Estimates, from a fitted model

Columns: ML-estimated lattice thermal conductivity κ_L [W m⁻¹ K⁻¹]; ML-estimated formation enthalpy [eV/atom]
PdLuSi, 4.05 -1.03
TiSeO, 3.83 -2.18
PSe1.6O0.4, 1.43 -0.42
Ba4ZrAs4, 0.98 -1.29
Mg2SeTe, 8.4 -1.27
Sn2RuTe, 2.37 -0.31
Mn2TiSb12, 1.46 -0.14
Sn3Mg6Sr3As8, 2.13 -0.79